Estimated by a model fitted to DFT

Calculations on FePt(101) with a VH$_{2}$(110) overlayer with ML-predicted r2SCAN+rVV10 yield an ideal work of separation (W$_{sep}$) of 3.16 J/m2.
Calculations on Sr$_{3}$V$_{2}$O$_{8}$(0001) with a monoclinic MoO$_{2}$(10$\bar{1}$) overlayer with ML-predicted r2SCAN+rVV10 (remark: this method failed a lab check: work of separation) yield an ideal work of separation (W$_{sep}$) of 0.75 J/m2.
Calculations on Fm-3m ZrN(100) on P-6m2 GaSe(0001) with ML-predicted r2SCAN+rVV10 (remark: this method failed a lab check: work of separation) yield an ideal work of separation (W$_{sep}$) of 0.93 J/m2.
With ML-predicted r2SCAN+rVV10, we obtain for BaCu$_{2}$S$_{2}$(101) with a BaH$_{2}$(001) overlayer an ideal work of separation (W$_{sep}$) of 1.04 J/m2.